Surrogate-model predictions

We ran ML-predicted r²SCAN+rVV10 on GST124(0001) [R-3m] grown on hafnium triselenide (001) [P2_1/m] and found that its work of interfacial separation is 0.3 J/m^2.

When zirconium diboride (11-20) [P6/mmm] grown on palladium(111) [Fm-3m] is calculated with ML-predicted r²SCAN+rVV10, the work of interfacial separation is 4.74 J/m^2.

We ran ML-predicted r²SCAN+rVV10 on trichromium silicide (110) [Pm-3n] grown on TbMg(110) [Pm-3m] and found that its work of interfacial separation is 3.2 J/m^2.

When LaNi2(100) [Fd-3m] grown on titanium(0001) [P6_3/mmc] is calculated with ML-predicted r²SCAN+rVV10, the work of interfacial separation is 3.62 J/m^2.

When calcium hydride iodide (001) [P4/nmm] grown on molybdenum diselenide (0001) [P6_3/mmc] is calculated with ML-predicted r²SCAN+rVV10, the work of interfacial separation is 0.24 J/m^2.

When dicalcium germanide (001) [Pnma] grown on scandium borate (10-14) [R-3c] is calculated with ML-predicted r²SCAN+rVV10, the work of interfacial separation is 1.03 J/m^2.

When Ta2GaC(0001) [P6_3/mmc] grown on magnesium telluride (11-20) [P6_3mc] is calculated with ML-predicted r²SCAN+rVV10 (remark: this method failed a lab check: work of separation), the work of interfacial separation is 1.73 J/m^2.

We ran ML-predicted r²SCAN+rVV10 on Zr2InN(10-10) [P6_3/mmc] grown on lanthanum tristannide (100) [Pm-3m] and found that its work of interfacial separation is 1.45 J/m^2.

When P213 CoSi(100) on Pnma Ca2Sn(100) is calculated with ML-predicted r²SCAN+rVV10 (remark: this method failed a lab check: work of separation), the work of interfacial separation is 1.71 J/m^2.

We ran ML-predicted r²SCAN+rVV10 on Ta2Se3(10-1) [P2_1/m] grown on CsCuO(100) [Cmcm] (remark: this method failed a lab check: work of separation) and found that its work of interfacial separation is 0.46 J/m^2.

We ran ML-predicted r²SCAN+rVV10 on P63/mmc Sr(10-10) on F-43m BN(100) (remark: this method failed a lab check: work of separation) and found that its work of interfacial separation is 2.83 J/m^2.

When LaPb3(111) [Pm-3m] grown on zirconium pentatelluride (010) [Cmcm] is calculated with ML-predicted r²SCAN+rVV10, the work of interfacial separation is 0.52 J/m^2.

When LaPd3(111) [Pm-3m] grown on trinickel diselenide (01-12) [R32] is calculated with ML-predicted r²SCAN+rVV10, the work of interfacial separation is 1.38 J/m^2.

We ran ML-predicted r²SCAN+rVV10 on I41/amd Sn(110) on I-42d MgSiAs2(100) (remark: this method failed a lab check: work of separation) and found that its work of interfacial separation is 0.99 J/m^2.

We ran ML-predicted r²SCAN+rVV10 on zinc indium selenide (100) [I-4] grown on beryllium telluride (110) [F-43m] and found that its work of interfacial separation is 0.43 J/m^2.

When Ta4AlC3(0001) [P6_3/mmc] grown on potassium cuprate(III) (110) [Cmcm] is calculated with ML-predicted r²SCAN+rVV10 (remark: this method failed a lab check: work of separation), the work of interfacial separation is 2.46 J/m^2.